Output of a DFT surrogate (not first-principles results):

- ZrMnBa2S5 [#36]: ML-r2SCAN and PBEsol+U integrated molar absorption coefficient of the strongest IR band 985 km/mol
- BaGa2O4 [Fd-3m]: ML-DFT (r2SCAN) integrated molar absorption coefficient of the strongest IR band 2386 km/mol